Surrogate-model predictions

At the ML-estimated r2SCAN+rVV10 level, Cmcm Sr2Ta2O7(010) on Cmcm DyCl3(001) shows an interfacial work of separation of 0.26 J/m^2.
At the ML-estimated r2SCAN+rVV10 level, I4/mmm SrO2(001) on Pnma CaSnO3(010) shows an interfacial work of separation of 0.83 J/m^2.
According to ML-estimated r2SCAN+rVV10, NdPt₂(111) grown on ZrAl₃(001) has an interfacial work of separation of 3.35 J/m^2.
According to ML-estimated r2SCAN+rVV10, Sr(001) on top of AlF₃(11−20) (rhombohedral trifluoride type) (remark: this method failed a lab check: a work of adhesion's change between two substrates) has an interfacial work of separation of 0.62 J/m^2.
At the ML-estimated r2SCAN+rVV10 level, P63/mmc NiAs(10-11) on P-31m BaSb2O6(11-20) (remark: this method failed a lab check: work of separation) shows an interfacial work of separation of 1.16 J/m^2.
According to ML-estimated r2SCAN+rVV10, Mn₅Ge₃(10-10) grown on hexagonal CdSe(11-20) (remark: this method failed a lab check: work of separation) has an interfacial work of separation of 0.9 J/m^2.
At the ML-estimated r2SCAN+rVV10 level, PtSe₂(0001) grown on PtGe₂(010) shows an interfacial work of separation of 0.62 J/m^2.
According to ML-estimated r2SCAN+rVV10, P63/mmc Zr(0001) on P-3m1 Sb2Te(0001) has an interfacial work of separation of 1.95 J/m^2.
According to ML-estimated r2SCAN+rVV10, Sn(100) on top of Ta₂O₅(111) (B-type pentoxide type) (remark: this method failed a lab check: a work of adhesion's change between two substrates) has an interfacial work of separation of 0.46 J/m^2.
At the ML-estimated r2SCAN+rVV10 level, Hf₂Te(100) grown on cubic TaN(100) shows an interfacial work of separation of 2 J/m^2.
At the ML-estimated r2SCAN+rVV10 level, Al(111) on top of HfSiO₄(101) (zircon type) (remark: this method failed a lab check: a work of adhesion's change between two substrates) shows an interfacial work of separation of 1.24 J/m^2.
According to ML-estimated r2SCAN+rVV10, Pd₃S(001) grown on Mo₂C(010) has an interfacial work of separation of 3.52 J/m^2.
At the ML-estimated r2SCAN+rVV10 level, P21/c Ba3As14(010) on Pnma P2O5(100) shows an interfacial work of separation of 0.42 J/m^2.
According to ML-estimated r2SCAN+rVV10, Ti₂InN(0001) grown on PtIn₂(111) has an interfacial work of separation of 3 J/m^2.
According to ML-estimated r2SCAN+rVV10, Pm-3m FeNi3(110) on Fddd RuAl2(111) (remark: this method failed a lab check: work of separation) has an interfacial work of separation of 3.35 J/m^2.
According to ML-estimated r2SCAN+rVV10, I4/mcm W5Si3(110) on P21/m MoTe2(001) has an interfacial work of separation of 1.36 J/m^2.
At the ML-estimated r2SCAN+rVV10 level, AuSn(10-10) grown on Ca₂PI(0001) (remark: this method failed a lab check: work of separation) shows an interfacial work of separation of 0.24 J/m^2.
According to ML-estimated r2SCAN+rVV10, TiW(111) [bcc (111)] grown on Co₂FeAl(111) has an interfacial work of separation of 4.96 J/m^2.
According to ML-estimated r2SCAN+rVV10, Au(001) on top of LaPO₄(010) (monazite type) (remark: this method failed a lab check: a work of adhesion's change between two substrates) has an interfacial work of separation of 0.55 J/m^2.
At the ML-estimated r2SCAN+rVV10 level, AlAsO₄(0001) grown on WSe₂(0001) shows an interfacial work of separation of 0.33 J/m^2.
At the ML-estimated r2SCAN+rVV10 level, Ta₂C(0001) grown on PaIr₃(111) shows an interfacial work of separation of 5.24 J/m^2.
According to ML-estimated r2SCAN+rVV10, I4/mcm SrS2(112) on Pm-3m ScF3(100) has an interfacial work of separation of 0.99 J/m^2.
At the ML-estimated r2SCAN+rVV10 level, V(110) on top of TiC(001) (rock salt type) (remark: this method has passed no lab check, and failed one on pairs that react) shows an interfacial work of separation of 4.33 J/m^2.
According to ML-estimated r2SCAN+rVV10, InP(100) grown on ZnGa₂O₄(100) has an interfacial work of separation of 2.29 J/m^2.
According to ML-estimated r2SCAN+rVV10, Zr₂InN(0001) grown on ZnAs(010) (remark: this method failed a lab check: work of separation) has an interfacial work of separation of 2.92 J/m^2.
According to ML-estimated r2SCAN+rVV10, Tc(10-11) grown on HfSe₃(001) (remark: this method failed a lab check: work of separation) has an interfacial work of separation of 2.08 J/m^2.
At the ML-estimated r2SCAN+rVV10 level, Ta₂Ni(110) grown on GeSe(100) (remark: this method failed a lab check: work of separation) shows an interfacial work of separation of 3.28 J/m^2.
At the ML-estimated r2SCAN+rVV10 level, YZn(100) grown on NaCl(100) (remark: this method failed a lab check: work of separation) shows an interfacial work of separation of 0.4 J/m^2.
At the ML-estimated r2SCAN+rVV10 level, Cu₃Au(111) on top of WSi₂(001) (molybdenum disilicide type) (remark: this method has passed no lab check, and failed one on pairs that react) shows an interfacial work of separation of 3.04 J/m^2.
According to ML-estimated r2SCAN+rVV10, VN(100) grown on MgSc₂S₄(100) (remark: this method failed a lab check: work of separation) has an interfacial work of separation of 0.74 J/m^2.
At the ML-estimated r2SCAN+rVV10 level, Rh(111) on top of La₂SiO₅(−101) (X1 oxyorthosilicate type) (remark: this method failed a lab check: a work of adhesion's change between two substrates) shows an interfacial work of separation of 1.4 J/m^2.
At the ML-estimated r2SCAN+rVV10 level, Sb₂Te₃(0001) grown on BaSe₃(101) shows an interfacial work of separation of 0.33 J/m^2.